Q: What does ML-r2SCAN meta-GGA give for TeMn6Ga2Sn4 [P6/mmm]?
A: The spin polarization of the current is 37 %.

Task: estimate the ML-r2SCAN+U result for Li3Ni2PtO6 [C2/m].
Answer: spin polarization of the current 100 %

Task: estimate the ML-r2SCAN+U result for Na3CrF4 [Pm-3m].
Answer: spin polarization of the current 90 %

Q: What does ML-r2SCAN meta-GGA give for CoNi4Ga5 [P4/mmm]?
A: The spin polarization of the current is 23 %.